{"compound": "solid ethanol (C2H6O)", "space_group": "#7", "method": "ML-r²SCAN+rVV10", "estimated band gap [eV]": 6.29}